Values estimated by a neural network for real and hypothetical materials (not calculations)

SrPbO3 (P212121), Sr migration by the vacancy mechanism, charge: 2, path: the easiest by ML-HSE06 on a learned potential's paths => migration barrier 1.70 eV
Rb$_3$K$_2$NpO$_6$ (C2/m, monoclinic), K vacancy (V$_\text{K}$) diffusion, ion charge: 2, path: the easiest by ML-HSE06 on a learned potential's paths => migration barrier 0.88 eV
dibismuth triselenide (Bi$_2$Se$_3$) (P6$_1$, hexagonal), Se hopping between interstitial positions, path: the easiest by ML-r²SCAN+rVV10 on a learned potential's paths => migration barrier 0.48 eV
InAlN2 (Pna21), Al migration by the vacancy mechanism, charge: 3, path: the easiest by ML-r²SCAN on a learned potential's paths => migration barrier 3.17 eV
Cs$_2$Sb$_2$As$_4$Te (P$\bar{1}$, triclinic), Sb hopping between interstitial positions, ion charge: 3, path: the easiest by ML-r²SCAN+rVV10 on a learned potential's paths => migration barrier 0.39 eV
YAgW2O8 (C2/m), Y migration by the vacancy mechanism, charge: 2, path: the easiest by ML-HSE06 on a learned potential's paths => migration barrier 2.50 eV
Ti4Ni2O (Fd-3m), O migration by the vacancy mechanism, path: the easiest by ML-r²SCAN on a learned potential's paths => migration barrier 3.14 eV
Mg$_2$Zn$_3$GeTe$_6$ (P$\bar{4}$m2, tetragonal), Te hopping between interstitial positions, path: the easiest by ML-HSE06 on a learned potential's paths => migration barrier 0.38 eV
Zn$_4$ScGaO$_7$ (P6$_3$/mmc, hexagonal), Zn vacancy (V$_\text{Zn}$) diffusion, ion charge: 2, path: the easiest by ML-r²SCAN on a learned potential's paths => migration barrier 1.08 eV
BeSi2 (I4/mmm), Si migration by the interstitial mechanism, path: the easiest by ML-r²SCAN on a learned potential's paths => migration barrier 0.21 eV
AgHgSI (Pmma, orthorhombic), Ag hopping between interstitial positions, ion charge: 1, path: the easiest by ML-r²SCAN+rVV10 on a learned potential's paths => migration barrier 0.10 eV
Y$_2$AlSnC (P4/mmm, tetragonal), Sn vacancy (V$_\text{Sn}$) diffusion, path: the easiest by ML-r²SCAN on a learned potential's paths => migration barrier 1.25 eV
Ca$_3$ZnO$_4$ (Cm, monoclinic), Ca vacancy (V$_\text{Ca}$) diffusion, ion charge: 2, path: the easiest by ML-HSE06 on a learned potential's paths => migration barrier 0.79 eV
Sr$_2$GaSi$_2$ (Immm, orthorhombic), Si hopping between interstitial positions, path: the easiest by ML-r²SCAN on a learned potential's paths => migration barrier 0.61 eV
La2Mn2O7 (Fd-3m), La migration by the interstitial mechanism, charge: 3, path: the easiest by ML-HSE06 on a learned potential's paths => migration barrier 2.53 eV
Cu$_3$AsS$_3$ (P2$_1$3, cubic), S vacancy (V$_\text{S}$) diffusion, ion charge: -2, path: the easiest by ML-r²SCAN+rVV10 on a learned potential's paths => migration barrier 0.79 eV
Ca$_6$Mn$_2$O (Fm$\bar{3}$m, cubic), Ca vacancy (V$_\text{Ca}$) diffusion, path: the easiest by ML-r²SCAN on a learned potential's paths => migration barrier 0.40 eV
burnt lime (CaO) (Fm$\bar{3}$m, cubic), O vacancy (V$_\text{O}$) diffusion, ion charge: -2, path: the easiest by ML-r²SCAN on a learned potential's paths => migration barrier 2.02 eV
CBi2 (P2/m), Bi migration by the vacancy mechanism, path: the easiest by ML-r²SCAN on a learned potential's paths => migration barrier 0.48 eV
MnAs$_2$O$_6$ (P6$_3$/mcm, hexagonal), As hopping between interstitial positions, ion charge: 2, path: the easiest by ML-HSE06 on a learned potential's paths => migration barrier 1.37 eV
CdGeP2 (I-42d), Ge migration by the interstitial mechanism, charge: 2, path: the easiest by ML-HSE06 on a learned potential's paths => migration barrier 0.56 eV
Bi2S3 (R-3m), Bi migration by the vacancy mechanism, charge: 3, path: the easiest by ML-r²SCAN+rVV10 on a learned potential's paths => migration barrier 1.22 eV
YPO4 (C2/c), Y migration by the vacancy mechanism, charge: 3, path: the easiest by ML-HSE06 on a learned potential's paths => migration barrier 3.09 eV
CaIrBN (P4/nmm, tetragonal), Ca vacancy (V$_\text{Ca}$) diffusion, path: the easiest by ML-r²SCAN on a learned potential's paths => migration barrier 1.45 eV